Machine-learning estimates, not calculations

With ML-r2SCAN+rVV10, we obtain for a film of YPo(100) on CuAl2(101) a work of separation W_sep of 1.4 J m⁻².
Calculations on a film of ThN(100) on HoHg(111) with ML-r2SCAN+rVV10 yield a work of separation W_sep of 1.97 J m⁻².
With ML-r2SCAN+rVV10, we obtain for Pnma TiB(001) on Pm-3m SrTiO3(100) (remark: this method failed a lab check: work of separation) a work of separation W_sep of 2.84 J m⁻².
With ML-r2SCAN+rVV10, we obtain for CuZn(110) on a PbF2(110) substrate (remark: this method failed a lab check: a work of adhesion's change between two substrates) a work of separation W_sep of 0.46 J m⁻².
Calculations on a film of tetragonal MoO2(100) on YTaO4(010) with ML-r2SCAN+rVV10 (remark: this method failed a lab check: work of separation) yield a work of separation W_sep of 0.9 J m⁻².
With ML-r2SCAN+rVV10, we obtain for a film of Pt(100) on SrGa4(112) a work of separation W_sep of 3.9 J m⁻².
Calculations on P213 CoSi(110) on Pnma CaSnO3(100) with ML-r2SCAN+rVV10 (remark: this method failed a lab check: work of separation) yield a work of separation W_sep of 1.91 J m⁻².
With ML-r2SCAN+rVV10, we obtain for I4/mmm In(001) on P-3m1 PtSe2(0001) a work of separation W_sep of 0.55 J m⁻².